Machine-learning estimates, not calculations

{"compound": "I4/mmm Pt2Si(101) on Pm-3n V3Sb(100)", "method": "ML-predicted r2SCAN+rVV10", "ideal work of separation [J m⁻²]": 3.4}
{"compound": "cubic GaAs(100) covered by orthorhombic SrRuO₃(100)", "method": "ML-predicted r2SCAN+rVV10", "remark": "this method failed a lab check: work of separation", "ideal work of separation [J m⁻²]": 1.78}
{"compound": "Fm-3m Co2FeGa(111) on P63/mmc TaS2(0001)", "method": "ML-predicted r2SCAN+rVV10", "ideal work of separation [J m⁻²]": 2.38}
{"compound": "cubic Si(100) covered by CsCl-type NdCd(111)", "method": "ML-predicted r2SCAN+rVV10", "remark": "this method failed a lab check: work of separation", "ideal work of separation [J m⁻²]": 2.75}
{"compound": "orthorhombic ScSi(010) covered by cubic HfRu(110)", "method": "ML-predicted r2SCAN+rVV10", "ideal work of separation [J m⁻²]": 2.67}
{"compound": "Pm-3m ZrRu(111) on Pmc21 AlInN2(100) [wurtzite (11-20)]", "method": "ML-predicted r2SCAN+rVV10", "remark": "this method failed a lab check: work of separation", "ideal work of separation [J m⁻²]": 3.47}
{"compound": "I4/mmm Sr3Ti2O7(001) on P-4m2 AlInP2(112) [zincblende (110)]", "method": "ML-predicted r2SCAN+rVV10", "ideal work of separation [J m⁻²]": 0.81}
{"compound": "Pt(001) on a C49-structured HfSi₂(101) substrate", "method": "ML-predicted r2SCAN+rVV10", "remark": "this method has passed no lab check, and failed one on pairs that react", "ideal work of separation [J m⁻²]": 4.87}
{"compound": "P-3m1 Ta2C(0001) on I4/mmm MoSi2(101)", "method": "ML-predicted r2SCAN+rVV10", "ideal work of separation [J m⁻²]": 4.72}
{"compound": "C15 NdPt₂(110) covered by tetragonal W₂B(001)", "method": "ML-predicted r2SCAN+rVV10", "ideal work of separation [J m⁻²]": 4.34}
{"compound": "P-3m1 PtSe2(0001) on P63/mmc Zn(10-10)", "method": "ML-predicted r2SCAN+rVV10", "ideal work of separation [J m⁻²]": 0.62}
{"compound": "monoclinic Pt₃Si(110) covered by cubic V₃Ge(110)", "method": "ML-predicted r2SCAN+rVV10", "ideal work of separation [J m⁻²]": 5.29}
{"compound": "rhombohedral KYS₂(0001) covered by kagome CoSn(101̄0)", "method": "ML-predicted r2SCAN+rVV10", "remark": "this method failed a lab check: work of separation", "ideal work of separation [J m⁻²]": 0.29}
{"compound": "Ce(001) on SrF2(111) (fluorite structure)", "method": "ML-predicted r2SCAN+rVV10", "remark": "this method failed a lab check: a work of adhesion's change between two substrates", "ideal work of separation [J m⁻²]": 0.71}
{"compound": "MAX-phase Ti₂GaN(0001) covered by cubic Nb₃Pt(110)", "method": "ML-predicted r2SCAN+rVV10", "ideal work of separation [J m⁻²]": 4.93}
{"compound": "Ruddlesden-Popper Ba₂ZrS₄(001) covered by tetragonal ZrAl₃(001)", "method": "ML-predicted r2SCAN+rVV10", "remark": "this method failed a lab check: work of separation", "ideal work of separation [J m⁻²]": 0.81}